Surrogate-model predictions

[estimated r²SCAN+rVV10] Pnma NiSi(011) on I4/mmm HfH2(112): work of separation = 3.4 J/m²
[estimated r²SCAN+rVV10] InGaSb₂ (100) [zincblende (110)]/barium bismuthate (010) interface: work of separation = 1.3 J/m²
[estimated r²SCAN+rVV10] Cd₂GeAs₄ (001)/barium hexafluorotitanate (01-12) interface: work of separation = 0.3 J/m²
[estimated r²SCAN+rVV10] TaRu (101)/SrNbO₃ (010) interface: work of separation = 2.8 J/m²
[estimated r²SCAN+rVV10] diplatinum silicide (100)/BaCu₂O₂ (001) interface (remark: this method failed a lab check: work of separation): work of separation = 1.4 J/m²
[estimated r²SCAN+rVV10] YGa₂ (11-20)/TaVO₅ (010) interface (remark: this method failed a lab check: work of separation): work of separation = 1.5 J/m²
[estimated r²SCAN+rVV10] calcium (110)/orthorhombic barium titanate (100) interface (remark: this method failed a lab check: work of separation): work of separation = 2.4 J/m²
[estimated r²SCAN+rVV10] Zr₅Si₃ (10-10)/magnesium (0001) interface: work of separation = 2.3 J/m²
[estimated r²SCAN+rVV10] titanium monosilicide (001)/HfW₂ (100) interface: work of separation = 3.9 J/m²
[estimated r²SCAN+rVV10] hexagonal lanthanum (0001)/yttrium oxyfluoride (01-12) interface (remark: this method failed a lab check: work of separation): work of separation = 1.4 J/m²
[estimated r²SCAN+rVV10] Im-3m Ta(100) on I-42d CuInS2(110) (remark: this method failed a lab check: work of separation): work of separation = 3 J/m²
[estimated r²SCAN+rVV10] Nb₂Se₉ (001)/indium nitride (11-20) interface: work of separation = 0.6 J/m²
[estimated r²SCAN+rVV10] PtCoO₂ (0001)/gadolinium vanadate (100) interface (remark: this method failed a lab check: work of separation): work of separation = 2 J/m²
[estimated r²SCAN+rVV10] LaCd (110)/potassium selenide (111) interface (remark: this method failed a lab check: work of separation): work of separation = 0.4 J/m²
[estimated r²SCAN+rVV10] barium calcium tungstate (110)/Cu₂CdSnTe₄ (001) interface: work of separation = 0.9 J/m²
[estimated r²SCAN+rVV10] β-W (100)/orthorhombic bismuth vanadate (010) interface (remark: this method failed a lab check: work of separation): work of separation = 2.6 J/m²
[estimated r²SCAN+rVV10] monoclinic molybdenum dioxide (010)/platinum (110) interface: work of separation = 1.7 J/m²
[estimated r²SCAN+rVV10] zinc (0001)/HoRh (111) interface: work of separation = 2.8 J/m²
[estimated r²SCAN+rVV10] Gd₂BiO₂ (001)/silicon disulfide (110) interface (remark: this method failed a lab check: work of separation): work of separation = 1.2 J/m²
[estimated r²SCAN+rVV10] cobalt aluminide (110)/N-terminated ditantalum nitride (−12−11) (ε-Fe2N structure) interface (remark: this method has passed no lab check, and failed one on pairs that react): work of separation = 3.6 J/m²
[estimated r²SCAN+rVV10] chromium sulfide bromide (001)/CsAuCl₃ (001) interface: work of separation = 0.1 J/m²
[estimated r²SCAN+rVV10] Pnma TiB(001) on Fm-3m HfO2(111) (remark: this method failed a lab check: work of separation): work of separation = 1.9 J/m²
[estimated r²SCAN+rVV10] Al(001) on ScPO4(100) (zircon structure) (remark: this method failed a lab check: a work of adhesion's change between two substrates): work of separation = 0.6 J/m²
[estimated r²SCAN+rVV10] aluminum fluoride (10-14)/SiC₂N₄ (110) interface: work of separation = 0.8 J/m²
[estimated r²SCAN+rVV10] Bi₂OS₂ (001)/Sr₃Ti₂O₇ (001) interface: work of separation = 0.8 J/m²
[estimated r²SCAN+rVV10] TiIr₃ (100)/tellurium dioxide (100) interface (remark: this method failed a lab check: work of separation): work of separation = 2.6 J/m²
[estimated r²SCAN+rVV10] C2/m Pt3Si(11-1) on I4/mcm Pt3Ge(101): work of separation = 3.5 J/m²
[estimated r²SCAN+rVV10] rhombohedral indium monoselenide (0001)/strontium dialuminate (110) interface: work of separation = 0.4 J/m²
[estimated r²SCAN+rVV10] magnesium (0001)/ditantalum silicide (112) (CuAl2 structure) interface (remark: this method has passed no lab check, and failed one on pairs that react): work of separation = 2.3 J/m²
[estimated r²SCAN+rVV10] zirconium nitride (100)/lanthanum fluorosulfide (001) interface (remark: this method failed a lab check: work of separation): work of separation = 1.1 J/m²
[estimated r²SCAN+rVV10] YPt₃ (100)/iridium oxide (110) interface: work of separation = 3.3 J/m²
[estimated r²SCAN+rVV10] Ta₃AlC₂ (0001)/Hf₃Ge (110) interface: work of separation = 5 J/m²